These calculated values have been blurred a little, so none is exact

We ran approximate HSE06 on F on S's site next to a vacancy of Mo in bulk 2H-MoS2 and found that its binding energy, neutral complex from neutral partners is 2.7 eV.